Estimates for ideal, clean interfaces

Calculations on P6₃/mmc Cr₂AlC(0001) on Pm3̄m PdCu₃(110) with estimated r2SCAN+rVV10 yield an interface separation energy of 4 J m⁻².